Calculated results with some random noise added

Compound	Symmetry	Case	Theory	Remark	Result
α-Al2O3	-	C at the Al position adjacent to Ge at the Al position	approximate HSE06	-	(+1/0) defect level above the top of the valence band 5.03 eV
monoclinic HfO2	P2_1/c, monoclinic	Ti at the Hf position adjacent to H in an interstitial position	approximate HSE06	-	(-2/-3) defect level above the top of the valence band 5.87 eV
bixbyite In2O3	-	Al at the In position adjacent to Zn at the In position	approximate HSE06	-	(0/-1) defect level above the top of the valence band 1.08 eV
wurtzite BeO	P63mc	B on Be's site	approximate HSE06	-	(+1/-1) defect level above the top of the valence band 7.26 eV
CaF2	Fm-3m, cubic	vacancy on the Ca sublattice adjacent to a F self-interstitial	approximate HSE06	v_Ca–F_i(-3) may not be converged	(-2/-3) defect level above the top of the valence band 3.8 eV
alpha-quartz SiO2	P3221	As on Si's site next to Ga on Si's site	approximate HSE06	-	(0/-2) defect level above the top of the valence band 5.54 eV
InGaZnO4	P2/m, monoclinic	Sn at the In position adjacent to F in an interstitial position, ordered mixed crystal	approximate HSE06	Sn_In–F_i(+2) can rearrange into a lower defect; Sn_In–F_i(+1) is lower with its parts further apart; the host may rearrange around Sn_In–F_i(+1); Sn_In–F_i can rearrange into a lower defect	(+2/+1) defect level above the top of the valence band -0.2 eV
InP	-	O at the P position adjacent to a vacancy on the In sublattice	approximate HSE06	O_P–v_In can rearrange into a lower defect	(0/-1) defect level above the top of the valence band 0.72 eV
h-BN	P63/mmc	O on N's site next to interstitial H	approximate HSE06	O_N–H_i(+2) is lower with its parts further apart	(+2/+1) defect level above the top of the valence band -0.11 eV
C	Fd-3m	Al on C's site next to Ge on C's site	approximate HSE06	-	(+1/0) defect level above the top of the valence band 2.59 eV
sinoite (Si2N2O)	-	F at the O position adjacent to P at the Si position	approximate HSE06	-	(+1/0) defect level above the top of the valence band 1.72 eV
α-SnO	-	Y at the Sn position adjacent to a vacancy on the O sublattice	approximate HSE06	Y_Sn–v_O(+3) has rearranged away from the named sites; Y_Sn–v_O(+1) has rearranged away from the named sites	(+3/+1) defect level above the top of the valence band 0.48 eV
hexagonal La2O3	P-3m1, trigonal	Si at the La position adjacent to a vacancy on the O sublattice	approximate HSE06	the host may rearrange around Si_La–v_O(-3)	(-2/-3) defect level above the top of the valence band 4.72 eV
AlN	-	S at the N position adjacent to Si at the Al position	approximate HSE06	-	(+1/0) defect level above the top of the valence band 4.88 eV
Si	-	substitutional Bi atom adjacent to a substitutional Pt atom	approximate HSE06	at or just beyond a band edge in HSE06	(+2/+1) defect level above the top of the valence band 0.14 eV
4H-SiC	P63mc	F on C's site next to P on C's site	approximate HSE06	-	(+1/0) defect level above the top of the valence band 2.25 eV